Machine-learning estimates, not calculations

* monoclinic HfO2 (P21/c), Mg on Hf's site next to Si on O's site: ML-HSE pair binding energy (Fermi level at the host's own trapped hole's level, positive = bound) 1.3 eV